Machine-learning estimates, not calculations

We ran surrogate HSE on Si on Ga's site next to interstitial Li in wurtzite GaN (P63mc) and found that its binding energy (positive if they attract) (Si_Ga(+1) + Li_i(+1) → Si_Ga–Li_i(+2)) is -0.5 eV.
When the Y–P complex (YLa–PLa) in A-La2O3 is calculated with ML-HSE, the binding energy (positive if they attract) (P_La(+2) + Y_La(0) → P_La–Y_La(+2)) is 0.32 eV.